# Surrogate-model predictions

amorphous Sb21Ge18Se61 / ML-HSE06 (remark: a learned potential made the glass) / predicted Eg excluding tail states: 2.11 eV
amorphous Ti41As39Sc11Ta9 oxynitride with 6% N / ML-r2SCAN (remark: a learned potential made the glass) / predicted Eg including tail states: 2.74 eV
Ga0.82Sr0.12Sc0.06O1.44 glass / ML-HSE06 (remark: a learned potential made the glass) / predicted Eg including tail states: 4.27 eV
Si0.09As0.15Se0.76 glass / ML-HSE06 (remark: a learned potential made the glass) / predicted Eg excluding tail states: 2.34 eV
amorphous Si64Ta27Ti9 oxynitride with 15% N / ML-HSE06 (remark: a learned potential made the glass) / predicted Eg including tail states: 3.58 eV
Ge0.31Si0.13Sb0.08Te0.17Se0.31 glass / ML-HSE06 (remark: a learned potential made the glass) / predicted Eg excluding tail states: 1.63 eV
Ga0.14Ge0.02Sb0.09S0.75 glass / ML-r2SCAN+D3 (remark: a learned potential made the glass) / predicted Eg excluding tail states: 1.51 eV
amorphous As67Ta33 oxynitride with 34% N / ML-HSE06 (remark: a learned potential made the glass) / predicted Eg including tail states: 3.02 eV
AlTaSiOxNy glass (Al:Ta:Si = 44:30:26, O:N = 79:21) / ML-HSE06 (remark: a learned potential made the glass) / predicted Eg including tail states: 3.83 eV
Ge0.27Si0.1As0.22Se0.41 glass / ML-r2SCAN+D3 (remark: a learned potential made the glass) / predicted Eg excluding tail states: 1.48 eV
Ge0.37As0.08Se0.55 glass / ML-HSE06 (remark: a learned potential made the glass) / predicted Eg excluding tail states: 1.98 eV
amorphous As65Al35 oxynitride with 13% N / ML-r2SCAN (remark: a learned potential made the glass) / predicted Eg including tail states: 2.98 eV